Estimated by a model fitted to DFT

1. 4H-CSi (space group P6$_{3}$mc, hexagonal), scandium-antimony pair ($\mathrm{Sc_{Si}}$–$\mathrm{Sb_{C}}$): estimated DFT-HSE06 binding energy (positive if they attract) (between neutral defects) 3.31 eV
2. HfO$_{2}$ (space group Pca2$_{1}$, orthorhombic), nickel-potassium pair ($\mathrm{Ni_{i}}$–$\mathrm{K_{i}}$): surrogate DFT-HSE06 binding energy (positive if they attract) (K_i(+1) + Ni_i(+1) → K_i–Ni_i(+2)) -0.09 eV